Throughout this document, values are a machine-learned model's estimates of what the named functional would produce, not calculations or measurements. Some random noise has been added.

Based on ML-predicted r2SCAN, the segregation energy per atom (most stable interface position minus a position inside the semiconductor) for substitutional Te on the Si site at the boundary between Si(110) and a film of V3Ge (relaxed from COD 1538974) (remark: an idealized interface) is estimated at about -1.5 eV.
The ML-predicted HSE06 prediction for the binding energy (separated minus paired, all defects neutral) of Fe at a site normally held by Si and an interstitial vanadium atom on neighbouring sites in SiGe is 2.5 eV.
We report the ML-predicted HSE06 pair binding energy for the Zr-on-Ga substitution directly beside the Cl_O substitutional defect in Ga2O3 (C2/m) (remark: all defects neutral) as 0.2 eV.
Going by ML-predicted HSE06, the neutral-pair binding energy (positive when the pair is more stable than its separate neutral parts) for interstitial Mo as a nearest neighbour of one vanadium atom in an interstitial position in germanium should be 1.4 eV.
If you need the relaxed work of separation (cost per unit area of detaching the film, with the impurity on the more favourable face) for Pb(001) on Si-ended Mo3Si(110) (A15 structure) with 3.0 atoms of Cl per square nanometre trapped beneath the film (remark: this method has passed no lab check, and failed one on pairs that react), ML-predicted r2SCAN+rVV10 gives 0.9 J/m2.
In this work, the neutral-pair binding energy for a pair of adjacent defects in SiGe, ordered as zinc blende (the real alloy is random) comprising Co substituting for Si and the W_Ge substitutional defect at the ML-predicted HSE06 level is 1.3 eV.
Checked the ML-predicted r2SCAN relaxed work of separation (impurity left on the energetically preferred surface) for Ru(0001) bonded to SnO2(110) (rutile structure) with an amount of H equivalent to 0.80 ML in between (remark: not checked against measurements) and got 0.5 J/m².
Turning to interstitial Al at the junction of Ca5Ge3 and Si(110) (remark: an idealized interface), the ML-predicted r2SCAN interfacial segregation energy (energy at the preferred interface site, taking the semiconductor interior as zero) amounts to -1.88 eV.
The entry for an interstitial Mo atom located at the Si(111)/NbCr2 boundary (remark: an idealized interface) records the ML-predicted r2SCAN interface segregation energy (referenced to the dopant inside the semiconductor, negative if the best interface site attracts it) as -3.5 eV.
Here the work of separation (relaxed, with the impurity staying on whichever surface gives the lower energy) for GeO2(100) (rutile structure) covered first with 4.0 atoms/nm² of B and then with Au(001) (remark: not checked against measurements) is given by ML-predicted r2SCAN as 0.3 J/m2.
For Nb at an interstitial site at the plane of contact between Lu5Si3 (relaxed from COD 7222809) and Ge(001) (remark: an idealized interface), the segregation energy (dopant energy at the best interface site minus that inside the semiconductor) expected from ML-predicted r2SCAN is -2.1 eV.
With the ML-predicted HSE06 functional, the pair stabilization energy (energy saved by combining two neutral defects into a neutral complex) for Cu on a host lattice site and an interstitial W atom side by side in Ge (Fd-3m) works out to about 1.7 eV.
For the RhSi/Ge(110) interface with C at an interstitial site (remark: an idealized interface), the best-site segregation energy (interface minus semiconductor interior) at the ML-predicted r2SCAN level of theory is about -1.8 eV.
The binding energy (energy released when two neutral defects form a neutral pair) obtained with ML-predicted HSE06 for the Cu-on-Ge substitution adjacent to a single Na interstitial in SiGe, ordered as zinc blende (the real alloy is random) is 1.56 eV.
Estimated defect-pair binding energy for the 1NN complex of Sr on the Y sublattice with substitutional As on the O site in bixbyite Y2O3 (remark: all defects neutral) (ML-predicted HSE06): 1.31 eV.
For Ag at an interstitial site located at the Si(110)/NiSi2 boundary (remark: an idealized interface), the segregation energy per atom (most stable interface position minus a position inside the semiconductor) at the ML-predicted r2SCAN level of theory is -1.5 eV.
